Estimates for ideal, clean interfaces

formula & functional & remark & work of separation W$_{sep}$ [J/m2] \\
\hline
K(111)/Y$_2$BiO$_2$(001) stack & ML-estimated r2SCAN+rVV10 & - & 1.3 \\
Mo$_3$Te$_4$(01$\bar{1}$2)/AuSn(10$\bar{1}$1) stack & ML-estimated r2SCAN+rVV10 & - & 0.7 \\
Au(001)/C49-structured ZrSi$_2$(001) interface & ML-estimated r2SCAN+rVV10 & this method has passed no lab check, and failed one on pairs that react & 2.7 \\
P63/mmc BN(0001) on P-62m CaAgAs(0001) & ML-estimated r2SCAN+rVV10 & - & 0.3 \\